# Properties predicted by machine learning

According to ML-r²SCAN+rVV10 with HSE06 band edges, Pm-3n V3Sb(110) on P4/nmm ThOTe(001) (remark: this method failed a lab check) has an electron barrier of -0.18 eV.

According to ML-r2SCAN, Ba3Cu4Ta2 in C2/m has a shear modulus of 14.7 GPa.

According to ML-r²SCAN+rVV10, K2Na2Pu2TlCl12 in R3 has an energy of formation of -2.15 eV per atom.

According to ML-r2SCAN, a (3 1 1) slab of Ta2C3 in Fddd has a work function of 4.03 eV.

According to ML-r2SCAN, OsPt3Zn4 in Pm has a shear modulus of 64 GPa.

At the ML model of a dielectric-dependent hybrid with spin–orbit coupling level, β-Al0.25In0.5Ga1.25O3/β-Al1.25In0.5Ga0.25O3 on β-Al0.75In0.25GaO3(−201) (remark: this method failed a lab check) shows a hole barrier from the first layer into the second of 0.29 eV.

At the ML-r2SCAN level, a dilute W solute in Cu in Fm-3m shows a heat of solution from its element of 2.58 eV.

At the ML-r²SCAN, quasi-harmonic to first order level, ScAl(BO3)2 in R-3 shows a mean linear thermal expansion at 300 K by r2SCAN of 5.4 10⁻⁶/K.

At the ML-r²SCAN+rVV10 level, amorphous Al0.9Te0.1O1.55 (remark: a learned potential made the glass) shows a density of 3.58 g/cm³.

According to ML-r²SCAN on a learned potential's paths, Hf migration by the vacancy mechanism in Hf2AlC in P63/mmc (path: the easiest) has a migration barrier of 3.25 eV.

At the ML-r²SCAN+rVV10 level, Sc2OsSn in P4/mmm shows a predicted band gap of 0.00 eV.

According to ML-r2SCAN, a neutral Au vacancy in AuGeNbO5 in P3 (Au-rich) has a defect formation energy of -0.15 eV.

According to ML-r²SCAN+rVV10, Pt(111) on TiC(110) (remark: this method failed a lab check) has a work of separation of 4.93 J/m².

At the ML-r2SCAN level, Cr2Ge2O7 in C2/m shows a shear modulus of 74 GPa.

According to ML-r²SCAN with HSE06 band edges, Si on Al's site in AlN in Fm-3m (remark: further charges may be stable) has a transition level above valence band (0/-1) of 5.23 eV.

At the ML-r2SCAN level, TaMoN/Si(110), with Al segregated at the interface shows an interface energy of 0.39 J/m².